ML estimates for known or invented materials:

With ML-r2SCAN with HSE06 band edges, we obtain for an O vacancy defect (Vac_{O}) in Ba₃Sc₄O₉ (P-1) (remark: further charges may be stable) a (0/+1) CTL above the VBM of 3.96 eV. Calculations on a Mg-for-Ho substitution (Mg_{Ho}) in LiHo₃Ge₂O₈F₂ (C2/c) (in the growth limit that most favours this defect) with ML-r2SCAN with HSE06 band edges (remark: further charges may be stable) yield an E_form (EF at midgap) of 0.52 eV.